Estimates, from a fitted model

For each compound: ML-estimated bulk modulus B [GPa]; ML-estimated enthalpy of formation [eV/atom]; ML-estimated average volume per atom [Å³ per atom]; ML-estimated θ_D [kelvin]
monoclinic Sr2Mg(OH)6 (P21/c): 43.9 -1.98 9.94 434
Fe0.86Ga0.14: 143 -0.08 12.14 400
NiRuCoTe: 111 -0.09 14.81 234
CsK3SrFe3Cl15: 15.6 -1.72 28.3 179
Ni2Mo3C0.7O0.3: 313 -0.21 12.29 488
SrMo3O10: 48.5 -2.23 14.23 324
monoclinic YIN (C2/m): 36.1 -1.60 24.8 205
Fe2S3: 62 -0.54 15.86 376
Co4Si: 205 -0.25 10.95 432
CdCuBr4: 18.1 -0.78 27.6 143
LaOs4Si12: 185 -0.43 15.00 495
AlC: 181 -0.17 10.82 849
Ni2Pt: 217 -0.09 12.45 347
CuAs2: 83 -0.07 18.39 296
SIAu: 18.1 0.01 29.4 119
Sr2SmSbSe6: 48.7 -1.53 27.7 213
GaH2: 11.8 0.05 13.84 255
Ni(SbSe2)2: 36.0 -0.30 23.9 179
monoclinic MnSe2O6F2 (P21/c): 28.2 -1.27 14.24 263
CsAlPr0.03Si0.97O4: 48.3 -3.15 16.47 381
ZnGa2N2: 143 -0.44 12.27 478
LaInAu2: 84 -0.71 22.7 160
BiCu2S5: 53 -0.26 20.5 245
MoPbSe2O: 71 -0.89 20.1 202
Al0.9Ga0.1PO4: 34.1 -2.95 12.95 483
orthorhombic SnBrO (Pmmn): 24.5 -1.32 23.2 174
Tl3HBr4: 16.2 -0.78 30.9 101
monoclinic Co(ClO3)2 (P21): 22.7 -0.33 14.12 275
BaFeCl5: 23.5 -1.86 26.5 197
CsEuFe4Sb4: 39.4 -0.34 24.5 206
Na2MgMo2O12H8: 32.4 -1.66 11.33 362
Sc4Ga12Pd: 91 -0.56 17.14 364